Estimates, from a fitted model

# ML-estimated formation enthalpy [eV/atom]; ML-estimated compression modulus [GPa]; ML-estimated T_m [kelvins]
ClErS: -2.47, 31.5, 1560
Sb3O4: -1.46, 27.2, 944
H3WNO3: -1.21, 22.4, 633
CuGa2Mg: -0.19, 76, 774
MnF (F-43m): -2.04, 70, 1290
RhCuKBr3Cl3: -0.99, 17.6, 625
OsNiTb: -0.33, 164, 1837
TcZr3RbK6O13: -2.58, 57, 1395
Hf3Sb2: -0.67, 114, 2146
SV2: -0.76, 155, 1908
Nb2Eu6La2O17: -3.47, 138, 2259
Cu6Ni23: -0.02, 175, 1513
K2CoBr4: -1.48, 14.3, 740
Cd3SO6: -1.54, 89, 1393
YAl4: -0.36, 78, 1347
CuSe2O7: -0.76, 22.9, 709